Estimated by a model fitted to DFT

Calculations on a Lu–Ge defect pair (Lu_Si–Ge_Si) in low quartz (SiO2) with ML-predicted HSE (remark: shallow levels aren't counted) yield a (0/−) acceptor level above the valence band of 2.02 eV.
With ML-HSE, we obtain for a C–Sr defect pair (C_i–Sr_B) in c-BN (remark: shallow levels aren't counted) a (2−/3−) triple acceptor level above the valence band of 5.28 eV.
With surrogate HSE, we obtain for a Ni–Na defect pair (Ni_i–Na_i) in ferroelectric orthorhombic HfO2 (remark: shallow levels aren't counted) a (0/−) acceptor level above the valence band of 5.12 eV.
With ML-HSE, we obtain for Se on O's site next to Zn on Ti's site in anatase TiO2 in I41/amd (remark: shallow levels aren't counted) a (4+/2+) transition level above the valence band of 1.62 eV.